SiGe(110) with a NiSb overlayer by ML-DFT-r2SCAN → interface energy 0.69 J/m²
orthorhombic Mg2Al3Ni2Sn4Ir6(0 2 1) in Pmmm by ML-DFT-r2SCAN → specific surface energy 1.45 J/m²
monoclinic ZrO(SO3) in P2_1/c by ML-r2SCAN+rVV10 → predicted band-gap energy 3.70 eV
CaLaZn2RuAu6 in P3m1, neutral La vacancy, La-rich by ML-DFT-r2SCAN → formation enthalpy 3.83 eV
tetragonal RbPt4Ge4 in I4/m by ML-DFT-r2SCAN → K0 107 GPa
InAs0.1875P0.8125/GaAs0.375Sb0.625 on InAs(001) by ML-HSE06+SOC (remark: this method failed a lab check) → conduction band offset Ec(GaAs0.375Sb0.625) − Ec(InAs0.1875P0.8125) 0.14 eV
tetragonal La8ZnBi5 in I-4 by ML-DFT-HSE06 → predicted band-gap energy 0.00 eV
Mn2CoInC in P4/mmm by ML-DFT-r2SCAN → K0 131 GPa
a-Co4B20P76 by ML-DFT-r2SCAN (remark: a learned potential made the glass; the modulus is about 15% above a fully relaxed glass's) → elastic modulus (E) 75 GPa
triclinic CeZr7O16(1 1 -3) in P-1, from the bulk band edges by ML-DFT-r2SCAN → ionization potential (IP) 6.94 eV
Al0.0625Ga0.9375As0.375P0.625/Zn0.375Mg0.625S0.5Se0.3125Te0.1875 interface, pseudomorphic on GaAs(110) by ML-HSE06+SOC (remark: this method failed a lab check) → conduction band offset Ec(Zn0.375Mg0.625S0.5Se0.3125Te0.1875) − Ec(Al0.0625Ga0.9375As0.375P0.625) 0.11 eV
cubic B4Sb3As in P-43m, antisite arsenic on the boron sublattice (As_B) by ML-DFT-HSE06 (remark: further charges may be stable) → transition level ε(+/0) measured from the VBM 0.78 eV
HfRh in Cmcm, (010) surface by ML-DFT-r2SCAN → electron work function 4.06 eV
rhombohedral LaTi2C2 in R-3m by ML-DFT-r2SCAN → predicted band-gap energy 0.00 eV
a-Al0.7Ta0.3O1.8/Ga2AsSb stack by ML-r2SCAN with hybrid band edges (remark: a learned potential made the glass; this method failed a lab check) → conduction band discontinuity (Al0.7Ta0.3O1.8 minus Ga2AsSb) 2.34 eV
BaSrTi2O6 in P4/mmm, (101) surface by an ML model of the study of adsorption in HSE06 (starting from r2SCAN's structures) → HSE06-calculated hydrogen adsorption energy ΔE_H -0.16 eV
trigonal MnS in P-3m1, neutral vacancy on the manganese sublattice (V_Mn), Mn-rich growth conditions by ML-r2SCAN+rVV10 → formation enthalpy 2.67 eV
A15 Mo, Ti at infinite dilution by ML-DFT-r2SCAN → enthalpy of solution from the pure element -0.58 eV
RaSr12Nb2Cr10O35 in P-1 by ML-r2SCAN+U → conduction-band effective mass 4.2 m₀
trigonal Na6La4Se10O23 in P3m1 by ML-r2SCAN+rVV10 → formation energy from the elements -1.86 eV/atom
SrSnO3/KTaO3 interface, pseudomorphic on KSbO3(001) by an ML model of a dielectric-dependent hybrid+SOC (remark: this method failed a lab check) → valence band offset Ev(SrSnO3) − Ev(KTaO3) -0.40 eV
rhombohedral Sc4Cu2ZnGa in R-3m by ML-DFT-r2SCAN → formation energy from the elements -0.40 eV/atom
monoclinic Hf5In2 in C2/m by ML-DFT-r2SCAN (remark: without LO-TO splitting) → top zone-centre optical mode 180 cm⁻¹
orthorhombic Mo5Ni3 in Pmmn, neutral vacancy on the nickel sublattice (V_Ni), Ni-rich growth conditions by ML-DFT-r2SCAN → formation enthalpy 2.29 eV
Si0.0625Ge0.875Sn0.0625/Ge0.03125Si0.96875 interface, pseudomorphic on GaAs(001) by ML-HSE06+SOC (remark: this method failed a lab check) → conduction band offset Ec(Si0.96875Ge0.03125) − Ec(Si0.0625Ge0.875Sn0.0625) -0.67 eV
hexagonal Bi2Te3 in P6_3mc by ML-DFT-r2SCAN → mh* 0.50 m₀
Li8N2Se in I41md, Li vacancy by ML-DFT-HSE06 (remark: further charges may be stable) → transition level ε(0/-) measured from the VBM 0.55 eV
SiO2/HfO2 (amorphous, oxide dipole layer with Na/Tl = 50/50) by ML-DFT-r2SCAN (remark: a learned potential made the glass; this method failed a lab check; the HfO2 is largely crystalline) → Vt shift -1.378 V
amorphous 52.3SiO2·34.1SrO·13.6Sc2O3 by ML-DFT-r2SCAN (remark: a learned potential made the glass) → formation energy -3.27 eV/atom
tetragonal Cr7InN2 in P4/mmm, neutral vacancy on the nitrogen sublattice (V_N), N-rich growth conditions by ML-DFT-r2SCAN → formation enthalpy 2.37 eV
AlGaN2(0001) with a Ti3Pd5 overlayer by ML-r2SCAN with HSE06 band edges (remark: this method failed a lab check) → electron injection barrier 1.28 eV
cubic BaF2(111)/hexagonal NbN(10-11) interface by ML-r2SCAN+rVV10 (remark: this method failed a lab check) → work of separation W_sep 1.38 J/m²